However they are worded, all statements below give machine-learned estimates of the named method's results, not calculations or measurements. Some random noise has been added.

Estimated HSE06 neutral complex binding energy for the 1NN complex of interstitial O with H occupying one N site in Si3N4: 4.8 eV.
For a system consisting of one Ru atom in place of a host Al atom and N substituting for O in adjacent positions in the α-Al2O3 lattice (remark: all defects neutral), the estimated HSE06 binding energy is 1.1 eV.
The entry for the nearest-neighbour pair of Sc at a site normally held by Ga and a vacancy on the As sublattice in InGaAs2 records the estimated HSE06 pair dissociation energy (energy needed to split the neutral pair into isolated neutral defects) as about 0.6 eV.
The entry for La occupying one Zn site as a nearest neighbour of Y at a site normally held by Zn in ZnO (P63mc) records the estimated HSE06 neutral-state binding energy as -0.04 eV.
Our estimated HSE06 estimate of the defect-pair binding energy (all species neutral, positive for attraction) for Al2O3 (C2/m) containing a single Ni interstitial and one Li atom in place of a host Al atom as nearest neighbours is about 6.5 eV.
The estimated HSE06 value of the complex binding energy (sum of the two neutral formation energies minus that of the neutral pair) for the 1NN complex of interstitial Cu with Te occupying one As site in GaAs (F-43m) is 0.47 eV.
What does estimated HSE06 give for the defect binding energy (pair and separate parts all uncharged, positive means bound) of a vacancy on the Zn sublattice in ZnTe (F-43m) after capturing Au at an interstitial site? 2.3 eV.
In this work, the neutral-state binding energy for the Fe-on-Zn substitution and a single Zn interstitial on neighbouring sites in ZnS (F-43m) at the estimated HSE06 level is 1.34 eV.
For the 1NN complex of the Sb_Si substitutional defect with one Hf atom in an interstitial position in β-Si3N4, we find the estimated HSE06 binding energy (separated minus paired, all defects neutral) to be 3.0 eV.
The estimated HSE06 result for the pairing energy (isolated neutral defects minus neutral pair, positive if bound) of bixbyite In2O3 containing interstitial Ru and Cl on the O sublattice as nearest neighbours is -0.9 eV.
Method: estimated HSE06; property: pairwise binding energy; structure: C on the Al sublattice immediately neighbouring the Al_i defect in α-Al2O3 (remark: all defects neutral); value: 4.1 eV.
The estimated HSE06 defect binding energy (pair and separate parts all uncharged, positive means bound) for the W_i defect as a nearest neighbour of interstitial Pd in rutile TiO2 is 0.3 eV.
For a defect pair in 4H-SiC with one O atom in place of a host C atom next to interstitial Cu, we find the estimated HSE06 binding energy (energy released when two neutral defects form a neutral pair) to be about 1.5 eV.
The binding energy obtained with estimated HSE06 for the nearest-neighbour configuration of the N_O substitutional defect and the Bi_O substitutional defect in cuprite Cu2O (remark: all defects neutral) is 0.1 eV.
Modelling a defect pair in WSe2 (P63/mmc) with a vacant W site next to substitutional Si on the W site with estimated HSE06, one finds that the neutral-state binding energy is 0.5 eV.
Entry for a single S interstitial with the C_i defect as its nearest neighbour in α-Al2O3: estimated HSE06 pairing energy (isolated neutral defects minus neutral pair, positive if bound) = about 3.2 eV.
In this work, the defect-pair binding energy (all species neutral, positive for attraction) for a pair of adjacent defects in bixbyite In2O3 comprising the Sc-on-In substitution and the Ni interstitial at the estimated HSE06 level is 0.3 eV.
